Estimated by a model fitted to DFT

Q: What does ML-estimated r²SCAN+rVV10 give for orthorhombic IrSi(010) deposited on cubic Mo(110)?
A: The work of separation is 4.49 J m⁻².

Task: estimate the ML-estimated r²SCAN+rVV10 result for hexagonal V2AlC(0001) deposited on cubic InAs(110) (remark: this method failed a lab check: work of separation).
Answer: work of separation 2.79 J m⁻²

Q: What does ML-estimated r²SCAN+rVV10 give for I4/mcm W2B(211) on P-421m BaTe3(001) (remark: this method failed a lab check: work of separation)?
A: The work of separation is 2.24 J m⁻².

Q: What does ML-estimated r²SCAN+rVV10 give for Pm-3m BaNbO3(111) on P-6m2 MoC(11-20)?
A: The work of separation is 3.76 J m⁻².

Task: estimate the ML-estimated r²SCAN+rVV10 result for P41212 SiO2(101) on Fm-3m Rb2O(111).
Answer: work of separation 1.19 J m⁻²

Q: What does ML-estimated r²SCAN+rVV10 give for cubic Cr(110) deposited on orthorhombic Fe3Al2Si4(010)?
A: The work of separation is 3.28 J m⁻².

Q: What does ML-estimated r²SCAN+rVV10 give for hexagonal La(0001) deposited on orthorhombic WP2(021)?
A: The work of separation is 3.23 J m⁻².

Q: What does ML-estimated r²SCAN+rVV10 give for hexagonal AlB2(10-11) deposited on rhombohedral GeTe(11-20) (remark: this method failed a lab check: work of separation)?
A: The work of separation is 0.9 J m⁻².

Q: What does ML-estimated r²SCAN+rVV10 give for hexagonal NbAu2(10-11) deposited on orthorhombic CaCl2(100) (remark: this method failed a lab check: work of separation)?
A: The work of separation is 0.78 J m⁻².

Task: estimate the ML-estimated r²SCAN+rVV10 result for cubic Ta(110) deposited on cubic YPt2(110).
Answer: work of separation 4.18 J m⁻²

Task: estimate the ML-estimated r²SCAN+rVV10 result for P-3m1 Ge2Sb2Te5(0001) on R-3m YOF(01-12).
Answer: work of separation 0.29 J m⁻²

Task: estimate the ML-estimated r²SCAN+rVV10 result for cubic NbC(100) deposited on orthorhombic TiSi(001).
Answer: work of separation 2.24 J m⁻²